# Learned estimates of DFT results for real and hypothetical materials (not first-principles results)

Calculations on ONiZnAl (C2) with ML-DFT (r2SCAN) yield a K/G of 2.45.
With ML-DFT (r2SCAN), we obtain for BaSr7Ga4Si4Pd24 (P-4m2) a K/G of 2.84.
Calculations on Hf4Zn7Cu4Sb (C2/m, no. 12) with ML-DFT (r2SCAN) yield a K/G of 2.01.
Calculations on Ag2InTe3 (Cc, no. 9) with ML-r2SCAN+rVV10 yield a K/G of 5.75.